# Predictions of a model fitted to DFT

scandium gallium antimonide Sc5Ga2Sb (P-62m) by ML-r2SCAN+rVV10 → ωp 1.86 eV
Ru3Cd on amorphous Al2O3 by ML-r²SCAN (remark: a learned potential made the glass; this method failed a lab check) → EWF 4.06 eV
scandia (Sc2O3) (P42/ncm), F-on-O substitution by ML-DD-RSH-CAM (remark: further charges may be stable) → acceptor ionization energy (-1/0) 6.27 eV
B1 Cu2 In1 S4 (I-4), B on the In site, under the most favorable growth conditions for the defect by ML-r2SCAN with HSE06 band edges (remark: further charges may be stable) → formation energy for EF in the middle of the band gap 0.48 eV